Note: every value here is a machine-learned estimate of the named method's result; none was calculated or measured. Some random noise has been added.

For Pd(001) in contact with Pd-ended delafossite-type PdCoO2(0001) across an interface containing 2/3 ML of B (remark: not checked against measurements), the ML-predicted r2SCAN interfacial work of separation (both surfaces relaxed, impurity retained by the one that binds it more strongly) is about 3.9 J/m².
With the ML-predicted r2SCAN+rVV10 functional, the work of adhesion (energy per area to part the interface into relaxed surfaces, leaving the impurity where the energy is lower) for a film of Ru(0001) on rock salt-type LiF(001) with Si at 6.9 atoms per nm² at the interface (remark: this method failed a lab check: a work of adhesion's change between two substrates) works out to about 0.4 J/m².
For the Co_i defect at the Si(001) face beneath a layer of amorphous Sc0.6La0.4O1.5 (remark: an idealized interface; a learned potential made the glass), the best-site segregation energy (interface minus semiconductor interior) at the ML-predicted r2SCAN level of theory is about -0.2 eV.
If ML-predicted HSE06 is used for substitutional O on the S site directly beside one Co atom in place of a host W atom in WS2 (P63/mmc), the resulting pair stabilization energy (energy saved by combining two neutral defects into a neutral complex) is about 0.1 eV.
The ML-predicted r2SCAN number for the segregation energy (final minus initial energy as the dopant leaves the semiconductor interior for the best interface site) of interstitial B in the interfacial region of Y3Si5 (AlB2 type with ordered vacancies)/Ge(111) (remark: an idealized interface) is -3.5 eV.
The ML-predicted r2SCAN result for the relaxed separation work of the CoAl(110)-on-Co-ended FeSi-type CoSi(111) interface carrying Cl at 9.0 atoms per nm² (remark: not checked against measurements) is 0.21 J/m2.
With ML-predicted r2SCAN, the segregation energy (best interface site versus semiconductor bulk, negative values favour pile-up) for a single Ta interstitial at the interface of Y on Ge(111) (remark: an idealized interface) is -2.11 eV.
In the case of Hf-ended aluminium diboride-type HfB2(0001) coated with La(111), with 1.0e15 C atoms per square centimetre at the boundary (remark: this method has passed no lab check, and failed one on pairs that react), the interfacial work of separation from ML-predicted r2SCAN+rVV10 is 4.1 J/m2.
ML-predicted HSE06 | a single F atom replacing O and the Hf-on-Sn substitution on neighbouring sites in SnO | binding energy (separated minus paired, all defects neutral) | about -0.3 eV
The short answer is that the ML-predicted r2SCAN work of separation (relaxed, with the impurity staying on whichever surface gives the lower energy) for Rh(111)/α-cristobalite-type SiO2(111) with 1.0e15 N atoms per square centimetre between film and substrate (remark: not checked against measurements) is 0.3 J/m².
Going by ML-predicted HSE06, the binding energy of the added interstitial for the defect in germanium made by adding F at an interstitial site to a complex of one vacancy and one Al on adjoining lattice sites (remark: all defects neutral) should be about 1.9 eV.
For a system consisting of an extra W atom between lattice sites in the interfacial region of Nb5Si3/SiGe(001) (remark: an idealized interface), the ML-predicted r2SCAN solute segregation energy (energy with the dopant at its preferred interface site less that with it in the semiconductor) is about -2.74 eV.
As for Cl on the O sublattice and one Ta atom in an interstitial position in adjacent positions in the ZrSiO4 lattice, the pair binding energy (neutral charge states, negative if unbound) with ML-predicted HSE06 comes out at about -0.4 eV.
Within the ML-predicted HSE06 approximation, the pair binding energy (energy of the isolated neutral defects minus that of the neutral pair) for the Te-on-N substitution paired with substitutional P on the N site at nearest-neighbour distance in GaN (P63mc) takes the value about 0.88 eV.
For reference, the ML-predicted HSE06 neutral-pair binding energy for the 1NN complex of substitutional Nb on the Cd site with a single Ni interstitial in zinc-blende CdTe is 1.4 eV.
Using ML-predicted r2SCAN+rVV10, we find that the relaxed work of separation for Mo(110) deposited over 3.0 atoms/nm² of C on Hf-ended orthorhombic perovskite-type SrHfO3(101) (remark: this method failed a lab check: a work of adhesion's change between two substrates) is about 1.47 J/m2.
We report the ML-predicted HSE06 pair stabilization energy (energy saved by combining two neutral defects into a neutral complex) for the Mo-on-In substitution next to the Ca_Ga substitutional defect in In0.5Ga0.5As, with In and Ga in alternate (001) planes (the real alloy is mostly random) as 1.11 eV.
